# A fitted model's guesses for real and hypothetical materials

When Zr on La's site in La2O2Se [P-3m1] is calculated with ML-r²SCAN with HSE06 band edges (remark: further charges may be stable), the (0/+1) charge transition level above the VBM is 2.9 eV.
When the (116) surface plane of Ca4SbPO [I4mm] is calculated with ML-r2SCAN, the surface energy is 0.9 J m⁻².
We ran ML-r2SCAN on Tb2CaSnH2 [Amm2] and found that its room-temperature resistivity is 56 μΩ-cm.
When La2RuOs3 [P63/mmc] is calculated with ML-r2SCAN, the estimated bandgap energy is 0.0 eV.